Machine-learning estimates, not calculations

* film of Zn (0001) on LuNiSb (110): ML-r²SCAN+rVV10 (remark: this method failed a lab check: work of separation) work of separation 1.6 J/m2
* film of HfTe2 (0001) on Co2B (101): ML-r²SCAN+rVV10 work of separation 1 J/m2
* Pm-3m RuAl(110) on P63/mmc MnBi(10-10): ML-r²SCAN+rVV10 work of separation 2.4 J/m2
* Fm-3m Cu(100) on Imma BaAg2(011): ML-r²SCAN+rVV10 work of separation 1.9 J/m2
* film of LaPd3 (111) on Cs (110): ML-r²SCAN+rVV10 work of separation 0.8 J/m2
* C2/c Ta6S(001) on C2/m TaSb2(001): ML-r²SCAN+rVV10 work of separation 4.3 J/m2
* film of Si3Ge (110) [diamond structure (100)] on cubic ZnS (110): ML-r²SCAN+rVV10 work of separation 1.2 J/m2
* I41/amd Sn(110) on R32 Ni3S2(10-11): ML-r²SCAN+rVV10 work of separation 1.4 J/m2
* film of t-ZrO2 (100) on Rh2S3 (001): ML-r²SCAN+rVV10 work of separation 0.8 J/m2
* film of Pd5B2 (100) on SnO2 (101): ML-r²SCAN+rVV10 (remark: this method failed a lab check: work of separation) work of separation 3.1 J/m2
* film of Hf2S (10-12) on hexagonal CdS (10-10): ML-r²SCAN+rVV10 (remark: this method failed a lab check: work of separation) work of separation 2.2 J/m2
* Fm-3m HfC(100) on P6322 Ni3N(0001): ML-r²SCAN+rVV10 work of separation 3.5 J/m2
* film of TiC (100) on Lu (0001): ML-r²SCAN+rVV10 work of separation 3.2 J/m2
* Fm-3m NdTe(100) on Fm-3m TiN(100): ML-r²SCAN+rVV10 work of separation 0.8 J/m2
* film of Ta2B (001) on NbFeSb (100): ML-r²SCAN+rVV10 (remark: this method failed a lab check: work of separation) work of separation 4.1 J/m2
* film of Mo (100) on Pt3Ge (112): ML-r²SCAN+rVV10 work of separation 4.7 J/m2
* film of Ru2Si (010) on tetragonal GeO2 (110): ML-r²SCAN+rVV10 (remark: this method failed a lab check: work of separation) work of separation 1.4 J/m2
* film of CaAg (001) on YOF (0001): ML-r²SCAN+rVV10 (remark: this method failed a lab check: work of separation) work of separation 0.6 J/m2
* film of Hf5Si3 (10-10) on TbMg (100): ML-r²SCAN+rVV10 work of separation 2.9 J/m2
* film of PrCd (110) on HfC (100): ML-r²SCAN+rVV10 work of separation 2 J/m2
* Fddd TiSi2(111) on Fm-3m Ac(100): ML-r²SCAN+rVV10 work of separation 2.3 J/m2
* film of Si (110) on ScNiBi (110): ML-r²SCAN+rVV10 work of separation 2.2 J/m2
* film of SrPd2 (110) on ScNiBi (110): ML-r²SCAN+rVV10 (remark: this method failed a lab check: work of separation) work of separation 2.2 J/m2
* film of monoclinic Al2O3 (100) on TlF (001): ML-r²SCAN+rVV10 work of separation 0.8 J/m2
* film of Ti2AlN (0001) on Au (111): ML-r²SCAN+rVV10 work of separation 4.7 J/m2
* film of AuZn (100) on ThCl4 (101): ML-r²SCAN+rVV10 (remark: this method failed a lab check: work of separation) work of separation 0.3 J/m2
* film of V2AlC (0001) on ErMg (100): ML-r²SCAN+rVV10 work of separation 3.2 J/m2
* film of Rh (111) on Ba2ZrO4 (001): ML-r²SCAN+rVV10 (remark: this method failed a lab check: work of separation) work of separation 1.1 J/m2
* film of Hf3AlN (010) on In (101): ML-r²SCAN+rVV10 work of separation 3 J/m2
* film of Ti5Se4 (110) on LaSn3 (111): ML-r²SCAN+rVV10 work of separation 1 J/m2
* film of Co2FeAl (110) on Rb2O (111): ML-r²SCAN+rVV10 (remark: this method failed a lab check: work of separation) work of separation 0.6 J/m2
* film of CoAl (110) on Nb4O5 (100): ML-r²SCAN+rVV10 work of separation 3.5 J/m2